Estimates, from a fitted model

Columns: ML-estimated high-frequency permittivity; ML-estimated formation energy [eV/atom]; ML-estimated modulus of elasticity [GPa]
BaInFeO₄, 4.34 -2.21 118
Ti₃(BiS₃)₄, 12.9 -0.85 53
Ba₂NbIrO₆, 5.8 -2.65 204
Si₀.₃₂Ge₀.₆₈, 13.9 -0.03 133
SrSc2B2O7, 3.30 -3.38 143
Ir0.5Rh0.5Sb3Pt0.004 (Im-3), 22.7 -0.42 147
N₇In₅, 7.4 0.14 165
AlZnIn5Se6S4, 5.9 -0.79 46.8